Estimates, from a fitted model

For each compound: ML-estimated thermal conductivity [W/(m K)]; ML-estimated shear modulus μ [GPa]
As₃Co₅Eu (Cmcm): 2.60, 63
CsRh(WO4)2: 2.16, 26.5
Ca₁.₀₀₈Mg₀.₉₈₄Cu₀.₀₀₅Mn₀.₀₀₃Ge₀.₄Si₁.₆O₆: 3.69, 70
Bi₆O (R-3m): 6.8, 15.7
NdTbO₃: 2.02, 69
GeHIBr₄: 0.63, 4.90
BrH4Co(BrH3)O4: 1.85, 11.7
Sb2PdS6: 4.61, 19.2